Estimates from a network trained on simulations for possibly hypothetical materials (not calculations).

Task: estimate the ML-r2SCAN result for Ca<sub>4</sub>Zn<sub>4</sub>AgSn<sub>8</sub>Ge<sub>3</sub> (Cmmm).
Answer: bulk resistivity at room temperature 42.0 μΩ cm

Q: What does ML-r2SCAN give for Zr<sub>8</sub>P<sub>5</sub> (Pm)?
A: The bulk resistivity at room temperature is 118 μΩ cm.

Q: What does ML-PBEsol give for CaPb<sub>2</sub>Al<sub>2</sub>Ge<sub>2</sub> (P2<sub>1</sub>/c)?
A: The bulk resistivity at room temperature is 58 μΩ cm.

Task: estimate the ML-r2SCAN result for ScMnNbAl<sub>2</sub>Cu<sub>5</sub>Ni<sub>4</sub> (I4/mmm).
Answer: bulk resistivity at room temperature 35.2 μΩ cm